Approximate values from a learned model for materials that may not exist (not simulated directly):

At the ML-r2SCAN and HSE06 level, Sc3Al5NbO14 (P-1) shows a high-frequency dielectric constant of 3.8.

At the ML-r2SCAN and r2SCAN+rVV10 level, magnesium chloroaluminate (C2/c) shows a high-frequency dielectric constant of 2.6.

According to ML-r2SCAN0, SrSiPO5 (P21/c) has a high-frequency dielectric constant of 2.5.

At the ML-DFT (r2SCAN) level, V2Te5 (P-62c) shows a high-frequency dielectric constant of 19.

According to ML-hybrid DFT (HSE06), CsBa2GdYSeF10 (Cc) has a high-frequency dielectric constant of 2.5.

At the ML-DFT (r2SCAN) level, KAsO3 (I41) shows a r2SCAN high-frequency relative permittivity of 2.5.

At the ML-hybrid DFT (HSE06) level, Cs2AcBiS4 (P2/m) shows a high-frequency dielectric constant of 5.3.

According to ML-hybrid DFT (HSE06), SrScRhS4 (P-1) has a high-frequency dielectric constant of 7.1.

According to ML-hybrid DFT (HSE06), NaNpO2(CO3) (Pmn21) has a high-frequency dielectric constant of 2.7.

At the ML-r2SCAN and HSE06 level, KTlBiF6 (P3) shows a high-frequency dielectric constant of 2.9.

At the ML-DFT (r2SCAN) level, rubidium scandium double tungstate (C2/m) shows a r2SCAN high-frequency relative permittivity of 3.5.

According to ML-DFT (r2SCAN), LiMnPaS4 (Imma) has a r2SCAN high-frequency relative permittivity of 6.2.

According to ML-r2SCAN+U and HSE06, Cs2Cu3FeF12 (P2) has a high-frequency dielectric constant of 2.9.

According to ML-DFT (r2SCAN), zinc dinitrate (Pa-3) has a r2SCAN high-frequency relative permittivity of 2.7.

At the ML-r2SCAN+U and HSE06 level, Li2SnMoO6 (R3) shows a high-frequency dielectric constant of 4.6.

According to ML-DFT (r2SCAN), SmTm3MgS7 (Pm) has a high-frequency dielectric constant of 6.4.

According to ML-hybrid DFT (HSE06), BiZnF5 (C2/c) has a high-frequency dielectric constant of 2.5.

According to ML-hybrid DFT (HSE06), ZnSiSbP (Cc) has a high-frequency dielectric constant of 11.

At the ML-hybrid DFT (HSE06) level, barium indium tantalate (P21/c) shows a high-frequency dielectric constant of 4.1.

At the ML-hybrid DFT (HSE06) level, SrZn3Cu2O6 (Cm) shows a high-frequency dielectric constant of 4.2.

At the ML-hybrid DFT (HSE06) level, CaVO3 (P-1) shows a high-frequency dielectric constant of 4.2.

According to ML-hybrid DFT (HSE06), CaH2P4O12 (P21/c) has a high-frequency dielectric constant of 2.3.

According to ML-hybrid DFT (HSE06), CuCaCl4·4H2O (P-1) has a high-frequency dielectric constant of 2.7.

At the ML-PBEsol+U level, Ba2VO4 (P21/c) shows a high-frequency dielectric constant of 4.3.